Surrogate-model predictions

According to estimated HSE06, a C substitutional on N paired with the Na interstitial ($\mathrm{C_{N}}$–$\mathrm{Na_{i}}$) in wurtzite GaN has a pair binding energy for E$_{F}$ at the VBM (positive means attraction) of -0.13 eV. According to estimated HSE06, a B substitutional on Si paired with a Mg substitutional on C ($\mathrm{B_{Si}}$–$\mathrm{Mg_{C}}$) in 4H-SiC has a pair binding energy for ($\mathrm{B_{Si}}$–$\mathrm{Mg_{C}}$)[-2] formed from $\mathrm{B_{Si}}$[-1] + $\mathrm{Mg_{C}}$[-1] (positive means attraction) of 0.78 eV. At the estimated HSE06 level, a Li substitutional on Hf paired with the Li interstitial ($\mathrm{Li_{Hf}}$–$\mathrm{Li_{i}}$) in m-HfO$_{2}$ shows a pair binding energy for ($\mathrm{Li_{Hf}}$–$\mathrm{Li_{i}}$)[+1] formed from $\mathrm{Li_{Hf}}$[0] + $\mathrm{Li_{i}}$[+1] (positive means attraction) of 0.87 eV. According to estimated HSE06, a Mo substitutional on Ga paired with a Sn substitutional on Ga ($\mathrm{Mo_{Ga}}$–$\mathrm{Sn_{Ga}}$) in beta-Ga$_{2}$O$_{3}$ [#12] has a pair binding energy for ($\mathrm{Mo_{Ga}}$–$\mathrm{Sn_{Ga}}$)[+2] formed from $\mathrm{Mo_{Ga}}$[+1] + $\mathrm{Sn_{Ga}}$[+1] (positive means attraction) of -0.37 eV. According to estimated HSE06, a Ga substitutional on Zr paired with the Co interstitial ($\mathrm{Ga_{Zr}}$–$\mathrm{Co_{i}}$) in monoclinic ZrO$_{2}$ has a pair binding energy for neutral pair from neutral constituents (positive means attraction) of 3.99 eV. According to estimated HSE06, a Hf substitutional on Al paired with an I substitutional on N ($\mathrm{Hf_{Al}}$–$\mathrm{I_{N}}$) in wurtzite AlN [#186] has a pair binding energy for ($\mathrm{Hf_{Al}}$–$\mathrm{I_{N}}$)[+3] formed from $\mathrm{Hf_{Al}}$[+1] + $\mathrm{I_{N}}$[+2] (positive means attraction) of -1.07 eV.